Surrogate-model predictions

At the ML-HSE06 level, a pair made of Ag at the Zr position and Hf at the Zr position in baddeleyite (ZrO₂) shows a pairing energy (Ag_Zr′′ + Hf_Zr× ⇌ (Ag_Zr–Hf_Zr)′′, positive if bound) of 0.05 eV.

At the ML-estimated HSE06 level, a pair made of Cu at an interstitial site and H at an interstitial site in 4H-SiC [P6₃mc, no. 186] shows a pairing energy (neutral defects, positive if bound) of 2.71 eV.

According to ML-estimated HSE06, F on O's site next to Li on Al's site in alpha-Al2O3 [R-3c] has a pairing energy (neutral defects, positive if bound) of 8.03 eV.

At the ML-predicted HSE06 level, a pair made of interstitial Be and K at an interstitial site in α-BeO shows a pairing energy (Beᵢ× + Kᵢ• ⇌ (Beᵢ–Kᵢ)•, positive if bound) of 0.71 eV.

At the ML-HSE06 level, Y on Mg's site next to a vacancy of O in MgO [Fm-3m] shows a pairing energy (Y_Mg• + Va_O× ⇌ (Y_Mg–Va_O)•, positive if bound) of 0.19 eV.

At the surrogate HSE06 level, a pair made of S at the O position and vanadium at an interstitial site in cubic Y₂O₃ [Ia3̄, no. 206] shows a pairing energy (S_O× + vanadiumᵢ′ ⇌ (S_O–vanadiumᵢ)′, positive if bound) of 0.59 eV.

According to estimated HSE06, a pair made of F at the O position and Ga at the O position in bixbyite In₂O₃ has a pairing energy (F_O• + Ga_O••• ⇌ (F_O–Ga_O)••••, positive if bound) of -0.64 eV.

At the surrogate HSE06 level, a pair made of La at the Ga position and N at an interstitial site in β-Ga₂O₃ [C2/m, no. 12] shows a pairing energy (La_Ga× + Nᵢ′ ⇌ (La_Ga–Nᵢ)′, positive if bound) of 0.36 eV.

According to surrogate HSE06, a pair made of Be at an interstitial site and H at an interstitial site in GaP has a pairing energy (n-type limit, E_F = E_c, positive if bound) of 0.77 eV.

According to ML-HSE06, a pair made of Cr at an interstitial site and N at an interstitial site in tetragonal GeO₂ has a pairing energy (Crᵢ••• + Nᵢ•• ⇌ (Crᵢ–Nᵢ)•••••, positive if bound) of -1.33 eV.

According to estimated HSE06, a pair made of La at the Si position and Mg at the Si position in beta-Si₃N₄ [P6₃/m, no. 176] has a pairing energy (neutral defects, positive if bound) of 1.59 eV.

According to estimated HSE06, Sc on Al's site next to interstitial O in wurtzite AlN [P63mc] has a pairing energy (E_F = E_v + E_g/2, positive if bound) of 0.52 eV.

According to ML-estimated HSE06, a pair made of Al at the Zn position and K at an interstitial site in ZnO has a pairing energy (Al_Zn• + Kᵢ• ⇌ (Al_Zn–Kᵢ)••, positive if bound) of -0.52 eV.

At the estimated HSE06 level, a pair made of Be at the In position and Ge at the In position in InP shows a pairing energy (Be_In′ + Ge_In• ⇌ (Be_In–Ge_In)×, positive if bound) of 0.23 eV.

At the ML-HSE06 level, a pair made of La at the Zr position and Sb at the Zr position in zircon-type ZrSiO₄ shows a pairing energy (La_Zr′ + Sb_Zr′ ⇌ (La_Zr–Sb_Zr)′′, positive if bound) of -0.14 eV.

According to estimated HSE06, a pair made of B at the Ga position and Na at the Ga position in CuAu-I ordered In₀.₅Ga₀.₅As [P4̄m2, no. 115] (an ordered alloy) has a pairing energy (B_Ga× + Na_Ga′ ⇌ (B_Ga–Na_Ga)′, positive if bound) of 0.34 eV.

At the ML-HSE06 level, a pair made of Ca at the Hf position and Zr at the Hf position in orthorhombic HfO₂ [Pca2₁, no. 29] shows a pairing energy (Ca_Hf× + Zr_Hf× + h⁺ ⇌ (Ca_Hf–Zr_Hf)•, positive if bound) of 0.26 eV.

According to ML-HSE06, a pair made of S at the F position and interstitial F in fluorite CaF₂ has a pairing energy (neutral defects, positive if bound) of 3.94 eV.

According to ML-estimated HSE06, a pair made of Au on a lattice site and Ni at an interstitial site in Si has a pairing energy (neutral defects, positive if bound) of 0.64 eV.

At the estimated HSE06 level, Mn on Si's site next to a vacancy of O in Si2N2O [Cmc21] shows a pairing energy (Mn_Si× + Va_O•• ⇌ (Mn_Si–Va_O)••, positive if bound) of 1.06 eV.

According to surrogate HSE06, a pair made of S on a lattice site and Zn on a lattice site in Ge has a pairing energy (neutral defects, positive if bound) of 2.47 eV.

According to ML-HSE06, a pair made of Nb at the Ti position and Re at the Ti position in anatase TiO₂ [I4₁/amd, no. 141] has a pairing energy (Nb_Ti• + Re_Ti× ⇌ (Nb_Ti–Re_Ti)•, positive if bound) of 0 eV.

At the ML-predicted HSE06 level, a pair made of a vacant S site and Fe at an interstitial site in 2H-MoS₂ shows a pairing energy (Va_S′ + Feᵢ• ⇌ (Va_S–Feᵢ)×, positive if bound) of 2.1 eV.

According to estimated HSE06, a pair made of Ge at the Si position and Cu at an interstitial site in quartz (SiO₂) [P3₂21, no. 154] has a pairing energy (p-type limit, E_F = E_v, positive if bound) of 0.04 eV.

According to ML-HSE06, a pair made of Re at the W position and Ti at the W position in 2H-WSe₂ [P6₃/mmc, no. 194] has a pairing energy (Re_W• + Ti_W′ ⇌ (Re_W–Ti_W)×, positive if bound) of 0.44 eV.

According to surrogate HSE06, a pair made of Ca at the Ga position and Ge at the Ga position in GaN has a pairing energy (neutral defects, positive if bound) of 3.27 eV.

At the ML-predicted HSE06 level, a pair made of Cd at the Sn position and Ti at the Sn position in alpha-SnO [P4/nmm, no. 129] shows a pairing energy (Cd_Sn′′ + Ti_Sn× ⇌ (Cd_Sn–Ti_Sn)′′, positive if bound) of 0.04 eV.

At the ML-estimated HSE06 level, a pair made of Li at the Zr position and Zn at the Zr position in monoclinic ordered Hf₀.₅Zr₀.₅O₂ [Pc, no. 7] (an ordered alloy) shows a pairing energy (Fermi level at the host's own trapped hole's level, positive if bound) of 1.05 eV.

At the ML-estimated HSE06 level, a pair made of Ca at the Ga position and Zr at the Ga position in GaAs shows a pairing energy (Ca_Ga′ + Zr_Ga• ⇌ (Ca_Ga–Zr_Ga)×, positive if bound) of 0.3 eV.

According to estimated HSE06, Ba on Sr's site next to Zn on Sr's site in tetragonal SrTiO3 [I4/mcm] has a pairing energy (n-type limit, E_F = E_c, positive if bound) of -0.08 eV.

According to estimated HSE06, a pair made of Bi at the Si position and Sb at the Si position in zinc-blende Si₀.₅Ge₀.₅ [F4̄3m, no. 216] (an ordered alloy) has a pairing energy (E_F = E_v + E_g/2, positive if bound) of -0.33 eV.

At the surrogate HSE06 level, a pair made of In at the W position and Se at the S position in 2H-WS₂ shows a pairing energy (neutral defects, positive if bound) of -0.06 eV.